Machine-learning estimates, not calculations

crystal, case, method, remark, (0/1-) acceptor level above the valence band [eV]
theta-alumina, lanthanum–chlorine complex (La_Al–Cl_i), surrogate hybrid DFT (HSE06), shallow levels aren't counted, 3.95